ML estimates for known or invented materials (not simulated directly)

Q: What does ML-r²SCAN+rVV10 give for Fr2ThBr6 (Fm-3m)?
A: The phonon free energy F_ph(298 K) is -92 meV/atom.

Q: What does ML-r2SCAN give for MgHfZnGa (Pmmm)?
A: The E_coh (SOC) is 3.3 eV per atom.

Task: estimate the ML-r2SCAN result for InNb6Te3S5 (F-43m).
Answer: root mean square (RMS) electron velocity on the Fermi surface 1.5 ×10⁵ m/s

Task: estimate the ML-r²SCAN+rVV10 result for Y3GeSe2 (C2/m).
Answer: ε_2 at 1 eV excluding the intraband (Drude) term 1.3

Task: estimate the ML-r²SCAN with HSE06's shift result for amorphous Al76Y18Si6 oxynitride with 44% N (remark: a learned potential made the glass; this method failed a lab check).
Answer: n(633 nm) 1.94

Q: What does ML-r²SCAN+rVV10 give for Fm-3m ScSe(100) on P6322 BaAl2O4(0001)?
A: The dipole-induced potential shift at the interface is 1.0 eV.

Q: What does ML-r2SCAN give for Sr13La13Cu2Pd2 (P-6m2)?
A: The volume magnetization μ_0M is 0.01 T.

Task: estimate the ML-r²SCAN+rVV10 with HSE06 band edges result for As-site Te in ordered GaSb0.5As0.5 (I-42d) (optimal growth conditions for forming the defect) (remark: further charges may be stable).
Answer: formation energy at the VBM for charge state +1 -0.1 eV